Estimates for ideal, clean interfaces

Fm-3m Pd(100) on Pnnm RuP2(101) was studied in estimated r²SCAN+rVV10 (remark: this method failed a lab check: work of separation), where its work of separation equals 3.43 J/m².